# Surrogate-model predictions (not calculations)

Formula; Symmetry; System; Theory; Result
TiGe₂₃N₃₂; P4̄3m, No. 215; -; ML-r²SCAN; high-frequency dielectric constant ε∞ (r2SCAN) 5.8
C₁₄H₁₈ClNO₃; C2, No. 5; vacancy-mediated oxygen self-diffusion, ion charge: -2, path: the easiest; ML-HSE06 on a learned potential's paths; Em 1.1 eV